Surrogate-model predictions

{"formula": "ferroelectric orthorhombic HfO2", "case": "nearest-neighbor pair of interstitial O and an extra, interstitial Cu atom", "xc": "ML-HSE06", "remark": "shallow levels aren't counted", "E(+2/0) − E_VBM [eV]": 1.9}
{"formula": "4H-SiC", "sg": "P63mc", "case": "Na on C's site next to a vacancy of C", "xc": "estimated HSE06", "remark": "shallow levels aren't counted", "+2/+1 level, VBM-referenced [eV]": 0.81}
{"formula": "InGaZnO4", "sg": "P2/m", "case": "Ag_Zn-In_i complex, an ordered alloy", "xc": "ML-HSE06", "remark": "shallow levels aren't counted", "E(+2/0) − E_VBM [eV]": 2.93}
{"formula": "rutile TiO2", "case": "Cl_O-Zn_Ti complex", "xc": "surrogate HSE06", "remark": "shallow levels aren't counted", "position of the +1/-1 level above the VBM [eV]": 0.66}
{"formula": "diamond (C)", "case": "F on C's site next to interstitial F", "xc": "estimated HSE06", "remark": "shallow levels aren't counted", "+2/+1 charge-state transition energy above the VBM [eV]": 1.01}
{"formula": "diamond-cubic Ge", "sg": "Fd-3m", "case": "first-neighbour pair formed by an extra Be atom between lattice sites and interstitial O", "xc": "ML-HSE06", "remark": "shallow levels aren't counted", "thermodynamic charge transition level (+2/0) from the valence band [eV]": 0.34}
{"formula": "orthorhombic Si2N2O", "case": "complex of a missing nitrogen atom and a missing oxygen atom", "xc": "surrogate HSE06", "remark": "shallow levels aren't counted", "energy of the +1/0 transition above the valence band top [eV]": 2.77}
{"formula": "rutile SnO2", "case": "1NN complex of P on the Sn sublattice with a single Ni interstitial", "xc": "ML-estimated HSE06", "remark": "shallow levels aren't counted", "+3/+2 ionization level above the VBM [eV]": 1.63}